Estimated by a model fitted to DFT

zinc blende indium(III) phosphide in #216, vacancy-assisted diffusion of substitutional chlorine on phosphorus sites, -1 charge state by ML-r2SCAN → migration barrier 2.13 eV